Formula & Theory & Valence offset (film less substrate) [eV] \\
\hline
Ar(111) (Fm$\bar{3}$m) on SnO$_{2}$(101) (P4$_{2}$/mnm) & ML-r2SCAN+rVV10 with HSE06 band edges & -2.80 \\
SnS$_{2}$(0001) (P$\bar{3}$m1) on InGaSb$_{2}$(100) (P$\bar{4}$m2) [zincblende (110)] & ML-r2SCAN+rVV10 with HSE06 band edges & -2.22 \\